However they are worded, all statements below give machine-learned estimates of the named method's results, not calculations or measurements. Some random noise has been added.

The ML-estimated HSE06 data give the pair binding energy for a defect pair in Sc2O3 (Ia-3) with an extra Hf atom between lattice sites next to one Cl atom in place of a host O atom (remark: all defects neutral) as -1.3 eV.
For vanadium at an interstitial site paired with vanadium at a site normally held by Mg at nearest-neighbour distance in rock-salt MgO (remark: all defects neutral), the defect-defect binding energy at the ML-estimated HSE06 level of theory is about 5.34 eV.
Next is Cu(001) in contact with baddeleyite-type ZrO2(-111) across an interface containing 4.5 atoms of B per square nanometre (remark: this method failed a lab check: a work of adhesion's change between two substrates), where ML-estimated r2SCAN+rVV10 puts the work of separation after relaxation at 1.33 J/m2.
In the case of the La/SiGe(110) heterointerface hosting an interstitial Sc atom (remark: an idealized interface), the interface segregation energy (lowest-energy interface site minus semiconductor bulk site) from ML-estimated r2SCAN is -2.1 eV.
With exchange and correlation described by ML-estimated r2SCAN, the bulk-to-interface transfer energy (dopant energy at the best interface site minus that in the semiconductor) for a single Bi atom replacing Ge at the junction of WNi4 and Ge(111) (remark: an idealized interface) is about -1.4 eV.
With the ML-estimated HSE06 functional, the neutral binding energy (referenced to the two isolated neutral defects, positive if pairing is favoured) for Br substituting for Sb immediately neighbouring one Hf atom in an interstitial position in GaSb works out to 0.9 eV.
The defect binding energy (pair and separate parts all uncharged, positive means bound) for Sb on the Sn sublattice and C substituting for O in adjacent positions in the SnO2 (P42/mnm) lattice, according to ML-estimated HSE06, is 1.5 eV.
The defect-pair binding energy for a complex of one Re atom in place of a host Hf atom and B occupying one Hf site at nearest-neighbour separation in HfO2 (Pca21) (remark: all defects neutral), according to ML-estimated HSE06, is 1.9 eV.
For the neutral-state binding energy for a defect pair in zircon, ZrSiO4 with the Cl_O substitutional defect next to the Si vacancy, the ML-estimated HSE06 value is about 8.2 eV.
For Ta at an interstitial site at the boundary between Si(111) and a film of W5Si3 (remark: an idealized interface), the ML-estimated r2SCAN interfacial segregation energy is about -3.2 eV.
According to ML-estimated HSE06, the neutral-state binding energy for one Li atom in an interstitial position and W substituting for Si side by side in Si (Fd-3m) equals 1.5 eV.
What does ML-estimated r2SCAN give for the interfacial work of separation of Pd(111) on ZnO(10-10) (wurtzite structure) with an amount of B equivalent to 1/4 ML where the two meet (remark: not checked against measurements)? about 2.2 J/m2.
System: interstitial Ag directly beside S occupying one O site in HfZrO4 (Pc) (remark: all defects neutral); functional: ML-estimated HSE06; binding energy: 0.1 eV.
In this work, the relaxed work of adhesion for an overlayer of Sn(100) on Ta-ended TaB2(0001) (aluminium diboride structure) with O at 1 monolayer coverage at the buried interface (remark: not checked against measurements) at the ML-estimated r2SCAN level is about 0.14 J/m2.
For reference, the ML-estimated r2SCAN dopant segregation energy (best interface site relative to the semiconductor interior, negative if the interface is preferred) for the Na interstitial located at the Ge(110)/Pt boundary (remark: an idealized interface) is -1.59 eV.
Q: What is the ML-estimated r2SCAN relaxed work of separation (cost per unit area of detaching the film, with the impurity on the more favourable face) for WSi-ended W5Si3-type W5Si3(110) coated with NiAl(110), with 7.5e14 atoms/cm² of Cl at the boundary (remark: not checked against measurements)? A: about 0.0 J/m².
